Machine-learning estimates, not calculations

Q: What does estimated HSE06 give for the Ti_Hf substitutional defect as a nearest neighbour of a single Be atom replacing Hf in baddeleyite-type HfO2 (remark: shallow levels aren't counted)?
A: The transition level above valence band (0/-2) is 1.45 eV.